# Values estimated by a neural network for materials that may not exist (not simulated directly)

[ML-r²SCAN] AgAlSn (space group Ima2): plasma frequency = 6.25 eV